A fitted model's guesses for real and hypothetical materials (not simulated directly).

Sr₂Ti₂GaFeTeO₁₀ (space group #4); ML-r²SCAN+U; hole effective mass along c 17 mₑ
KNaZnS₂ (space group #15); ML-r²SCAN+rVV10 shifted to the HSE06 gap; η_max of an ideal 0.5 μm thick solar cell (direct transitions only) 1 %
cubic GeTe(110) on monoclinic SrNb₂O₆(010); ML-r²SCAN+rVV10; interfacial dipole 0.8 eV
YSc₂Cd₉ (space group #12); ML-r2SCAN; mass per unit volume 7.4 g cm⁻³
BaSrZrNbO₆ (space group #216); ML-r2SCAN; magnetic moment per atom 0.00 μB per atom
Li₂HgSI₂ (space group #36); ML-r²SCAN+rVV10 shifted to the HSE06 gap; refractive index for 589 nm light polarised parallel to the c-axis 2.1
Ba3ZnMo2N9 (space group C2); ML-r²SCAN+U; stiffness coefficient c13 56 GPa
KZnGa₃P₄ (space group #160); ML-HSE06; estimated direct band gap 1.6 eV
Ca2LaZn3 (space group Cmmm); ML-r2SCAN; average interband contribution to Im(ε) in the 800–2500 nm range 36
CaNbV₃Co₂O₁₃ (space group #143); ML-r2SCAN; birefringence Δn 0.10
BaPd₂As₂ (space group #139); ML-r2SCAN; imaginary part of the interband dielectric function at 2 eV 11
Cd2GeSiP4 (space group I-4); ML-r²SCAN+rVV10; stiffness coefficient c66 52 GPa
Y₆Co₂Pd (space group #71); ML-r2SCAN; volume-normalised absorption cross-section of a small spherical particle in water over 700–1350 nm 5.0 μm²/μm³
Ge4TeSe3 (space group R3m), Nd on Te's site; ML-DD-RSH-CAM (remark: further charges may be stable; 4f levels left out); donor level (+/0) below Ec 0.2 eV
MoTe₃ (space group #11); ML-r²SCAN+rVV10; imaginary part of the interband dielectric function at 0.5 eV 17
IrPbS₇Br₄ (space group #19); ML-r²SCAN and r²SCAN+rVV10; electronic polarizability αe 57 Å³ per formula unit
Co4As3O5 (space group R3); ML-r2SCAN; spontaneous magnetization 0.01 T
TiSe₆Br₃ (space group #167); ML-r²SCAN+rVV10; vibrational Helmholtz free energy at 100 K 18 meV per atom
CdP4 (space group P41212); ML-HSE06; estimated SOC-corrected band gap 1.5 eV
Ge10H10Br2O2 (space group Fddd); ML-r²SCAN+rVV10; pressure derivative of the band gap -158 meV/GPa
Ni₄Pd₃Mo₂ (space group #128); ML-r2SCAN; stiffness coefficient c12 155 GPa
Ge2As (space group Pnnm); ML-r2SCAN; Fermi velocity vF (rms) 10 ×10⁵ m/s
BeAs₂O₆ (space group #60); ML-r²SCAN+U+rVV10; estimated direct band gap 3.0 eV
Fr₂TaSeCl₅ (space group #107); ML-r²SCAN+rVV10; estimated min. direct gap (incl. SOC) 2.2 eV